Rough figures, taken from calculations and perturbed at random

Within approximate r2SCAN meta-GGA, vacancy-mediated nitrogen diffusion on the oxygen sublattice in wurtzite beryllium oxide (q=-1) (remark: At the highest saddle the closed shell isn't the lowest electronic state) is found to have a 2D migration barrier in the (0 0 1) plane of 5.61 eV. Within approximate r2SCAN meta-GGA, Cu_i diffusion in monoclinic zirconia (q=+1) is found to have a 2D migration barrier in the (1 0 0) plane of 1.63 eV. Within approximate r2SCAN meta-GGA, B_i diffusion in zircon-type ZrSiO4 (q=-1) is found to have a ΔE_m for 3D migration of 1.19 eV. Si_i diffusion in gallium arsenide (q=0) was studied in approximate HSE06 hybrid DFT, where its ΔE_m for 3D migration equals 0.73 eV. Ar_i diffusion in cadmium telluride (q=0) was studied in approximate HSE06 hybrid DFT, where its ΔE_m for 3D migration equals 0.35 eV. Interstitial vanadium diffusion in zinc-blende boron nitride (q=+2, unpaired electrons: 3) was studied in approximate r2SCAN meta-GGA (remark: If the spin changes on the way, to 1 unpaired electrons, the barrier in r2SCAN could be as low as 1.42 eV; If the spin changes on the way, to 1 unpaired electrons, the barrier in HSE06 could be as low as 1.44 eV), where its ΔE_m for 3D migration equals 1.67 eV. Within approximate HSE06 hybrid DFT, Au_i diffusion in diamond-cubic carbon (q=-1) is found to have a ΔE_m for 3D migration of 6.93 eV. Within approximate r2SCAN meta-GGA, S_i diffusion in rutile germanium dioxide (q=+2) is found to have a migration barrier along [1 1 0] of 2.44 eV. Vacancy-mediated magnesium diffusion on the calcium sublattice in fluorite-type calcium fluoride (q=-2) was studied in approximate r2SCAN meta-GGA, where its ΔE_m for 3D migration equals 1.08 eV. Interstitial vanadium diffusion in aluminum arsenide (q=+2, unpaired electrons: 3) was studied in approximate HSE06 hybrid DFT, where its ΔE_m for 3D migration equals 1.32 eV. Within approximate r2SCAN meta-GGA, Li_i diffusion in ordered crystalline IGZO (q=+1) is found to have a migration barrier along [0 1 0] of 0.16 eV. Fe migration by the interstitial mechanism in YOF in R-3m (rhombohedral, charge +1, unpaired electrons: 3) was studied in approximate r2SCAN meta-GGA, where its 2D migration barrier in the (0 0 1) plane equals 2.5 eV. Vacancy-mediated gold diffusion on the nickel sublattice in orthorhombic nickel monosilicide was studied in approximate r2SCAN meta-GGA, where its migration barrier along [0 1 0] equals 2.71 eV. Pd_i diffusion in orthorhombic yttrium fluoride (q=0) was studied in approximate r2SCAN meta-GGA, where its migration barrier along [0 1 0] equals 0.49 eV. Pd_i diffusion in bixbyite scandium oxide (q=0) was studied in approximate HSE06 hybrid DFT, where its ΔE_m for 3D migration equals 0.6 eV. C_i diffusion in gallium phosphide (q=0) was studied in approximate HSE06 hybrid DFT, where its ΔE_m for 3D migration equals 1.16 eV.